Surrogate-model predictions

formula & functional & remark & work of separation (WoS) [J/m2] \\
\hline
film of B1 CdO(100) on orthorhombic Si$_{2}$CN$_{4}$(100) & ML-r2SCAN+rVV10 & - & 1.93 \\
film of cubic YH$_{2}$(110) on MgCu2-type HfMo$_{2}$(110) & ML-r2SCAN+rVV10 & - & 2.86 \\
P63/mcm Y5Ge3(0001) on Pnma Ni2Si(101) & ML-r2SCAN+rVV10 & - & 2.98 \\
film of tetragonal CuAlSe$_{2}$(101) on monoclinic SrBi$_{2}$O$_{4}$(100) & ML-r2SCAN+rVV10 & - & 0.51 \\
film of cubic CoSi(100) on tetragonal Ta$_{3}$B$_{2}$(110) & ML-r2SCAN+rVV10 & - & 4.4 \\
film of rhombohedral Bi$_{4}$Te$_{3}$(10$\bar{1}$4) on trigonal Li$_{2}$ZrF$_{6}$(10$\bar{1}$0) & ML-r2SCAN+rVV10 & - & 0.23 \\
Pnnm InS(010) on F-43m NbRuSb(110) & ML-r2SCAN+rVV10 & - & 2 \\
film of MgCu2-type HfMo$_{2}$(100) on cubic SrTiO$_{3}$(100) & ML-r2SCAN+rVV10 & this method failed a lab check: work of separation & 3.14 \\
film of hexagonal MoC(11$\bar{2}$0) on rhombohedral SbI$_{3}$(0001) & ML-r2SCAN+rVV10 & this method failed a lab check: work of separation & 1.12 \\
film of cubic LuS(100) on rhombohedral perovskite LaCuO$_{3}$(11$\bar{2}$0) & ML-r2SCAN+rVV10 & - & 5.15 \\
film of hexagonal YB$_{2}$(11$\bar{2}$0) on cubic MgPd(111) & ML-r2SCAN+rVV10 & - & 2.76 \\
film of hexagonal Hf(10$\bar{1}$0) on orthorhombic Sr$_{2}$Ge(001) & ML-r2SCAN+rVV10 & this method failed a lab check: work of separation & 1.65 \\